Estimates, from a fitted model

# ML-estimated maximum zone-centre phonon frequency [meV]; ML-estimated formation enthalpy [eV/at.]; ML-estimated coefficient of thermal conductivity [W/(m K)]; ML-estimated Debye temperature [K]
Ca2Sc4SbP9O33: 148 -2.9 3.40 520
ZnSbO2Cl: 82.9 -1.5 1.47 240
CaAlGeH: 150 -0.50 4.33 390
FeLa3(BO3)4 (#155): 160 -3.1 3.20 450
Sr10AsPW4O19: 111 -2.8 1.68 350
Mn2C7Se7S2: 152 0.20 2.45 170
NI3: 98.3 0.35 1.11 100